At the ML-r2SCANh, of the electrons alone, at long wavelengths level, LaAgTe$_2$ in P$\bar{4}$2$_1$m, tetragonal shows an optical refractive index of 2.9.
At the ML-r2SCAN+rVV10 level, YHAt2 in P1 (at 300 K) shows a 50% thermal conductivity accumulation frequency of 31 cm⁻¹.